At the ML-DFT-r2SCAN level, KAgCuAs2O7 [P21/c] shows a log moment slope with log volume of 0.04. At the ML-DFT-r2SCAN level, monoclinic Ir₄CoFe₈V₂₁ [C2/m] shows a log moment slope with log volume of 3.92. According to ML-r²SCAN+U, monoclinic WTiNi₂O₆ [P2₁/c] has a log moment slope with log volume of 0.20. At the ML-DFT-r2SCAN level, MgMn4Sn3 [R-3m] shows a log moment slope with log volume of 0.64. According to ML-DFT-r2SCAN, cubic GaRhVMn [F4̄3m] has a log moment slope with log volume of 1.59. According to ML-r²SCAN+rVV10, trigonal CrIn₂Te₄ [P3̄m1] has a log moment slope with log volume of 0.21. According to ML-r²SCAN+U, monoclinic MnBaSrSeO₆ [P2₁] has a log moment slope with log volume of 0.12. At the ML-DFT-r2SCAN level, trigonal Ni₂Ga₃Na₅Ge₄ [P3m1] shows a log moment slope with log volume of 0.91.